Estimates for ideal, clean interfaces

I-42m Cu2CdSnTe4(103) on P63/mmc MoS2(0001); ML-predicted r2SCAN+rVV10; work of separation per unit area: 0.21 J/m^2
ZrMo2O8(001) with a TiSi2(111) [Fddd] overlayer; ML-predicted r2SCAN+rVV10 (remark: this method failed a lab check: work of separation); work of separation per unit area: 0.85 J/m^2
Sn(100) on HfGeO4(112) (scheelite structure); ML-predicted r2SCAN+rVV10 (remark: this method failed a lab check: a work of adhesion's change between two substrates); interface separation energy: 1.09 J/m^2
Ge(110) with a NiSb2(110) overlayer; ML-predicted r2SCAN+rVV10 (remark: this method failed a lab check: work of separation); work of separation per unit area: 1.7 J/m^2